At the ML-DFT (r2SCAN) level, CaSnV₂O₈ (space group C2/m, monoclinic) shows a mean electron effective mass of 2.6 m_e.
At the ML-r2SCAN with HSE06 band edges level, a selenium antisite on the beryllium site (Se_Be) in Be₂H₂Se (space group I4̄2d, tetragonal) (remark: further charges may be stable) shows a transition level above valence band (0/-1) of 2.7 eV.
At the ML-DFT (r2SCAN) level, Ga4SnSe7 (space group Pc) shows an electronic permittivity of 6.8.
According to ML-DFT (r2SCAN), IrNi₅ (space group C2/m, monoclinic) has a predicted band gap of 0.0 eV.